Machine-learning estimates, not calculations

4H-SiC [P63mc], vanadium in an interstitial position adjacent to the C vacancy by estimated HSE06 -> pairing energy (positive means attraction) for V_C^{-1} + vanadium_i^{0} -> (V_C-vanadium_i)^{-1} 4.09 eV
cubic GaAs, one Ni atom in an interstitial position immediately neighbouring the La-on-Ga substitution by surrogate HSE06 -> binding energy at E_F = the valence band's top 0.16 eV
CaF2, interstitially diffusing Zr in charge state +4, fluorite-type by estimated r2SCAN -> kinetic barrier to long-range diffusion 2.91 eV
bulk 2H-WS2, Ga_S substitution paired with substitutional Hf on the W sublattice by ML-estimated HSE06 -> binding energy (positive if they attract) (Ga_S(+1) + Hf_W(-1) → Ga_S–Hf_W(0)) 1.15 eV
HfSiO4 [I41/amd], +3 state of the I interstitial, zircon-type by ML-HSE06 -> energy barrier for diffusion (excluding formation) 0.95 eV
Hf0.5Zr0.5O2 in hafnia's polar orthorhombic form, with Hf and Zr in alternate (001) planes, first-neighbour pair formed by the Hf monovacancy and O at an interstitial site by ML-HSE06 (remark: shallow levels aren't counted) -> thermodynamic -2/-4 level above the valence band 2.26 eV
θ-Al2O3, substitutional Fe on the Al sublattice paired with Sb on the Al site by ML-predicted HSE06 -> binding energy of the pair in charge state 0 0.54 eV
diamond cubic elemental silicon, vanadium at a substitutional site next to interstitial hydrogen by ML-DFT-HSE06 (remark: shallow levels aren't counted) -> transition level below conduction band (+2/+1) 1.07 eV
wurtzite AlN, Ge_Al-Sn_Al complex by ML-predicted HSE06 -> binding energy (positive if they attract) (between neutral defects) 1.58 eV
InGaZnO4 [P2/m], F_O-Se_O pair, an ordered alloy by estimated HSE06 -> complex binding energy for total charge +3 -0.44 eV
rutile SnO2, lithium atom occupying a tin site paired with substitutional scandium on the tin sublattice by ML-predicted HSE06 -> binding energy of the 0 complex 1.55 eV
CdTe, Pd interstitial [+1], zinc-blende by estimated HSE06 -> diffusion barrier 0.36 eV